Compound; Functional; Remark; Estimated optical gap E_opt from Tauc extrapolation [eV]
a-SiHfOx (Si:Hf = 60:40); ML-r2SCAN with HSE06's shift; "a learned potential made the glass; this method failed a lab check"; 6.13
amorphous Zr38Al35Y18Hf9 oxide; ML-r2SCAN with HSE06's shift; "a learned potential made the glass; this method failed a lab check"; 5.39